Machine-learning estimates, not calculations

ML-predicted HSE06 run on monoclinic hafnium dioxide, Mn interstitial defect complexed with a Sr-on-Hf substitution (Mn_{i}–Sr_{Hf}) (remark: shallow levels aren't counted) finished: transition level above valence band (+1/0) = 2.51 eV
surrogate HSE06 run on wurtzite GaN (space group P63mc), La on Ga's site next to interstitial Co (remark: shallow levels aren't counted) finished: transition level above valence band (+3/+2) = 0.08 eV
ML-estimated HSE06 run on 4H-silicon carbide, Ta-on-Si substitution complexed with a Ge-on-Si substitution (Ta_{Si}–Ge_{Si}) (remark: shallow levels aren't counted) finished: transition level above valence band (0/-1) = 2.94 eV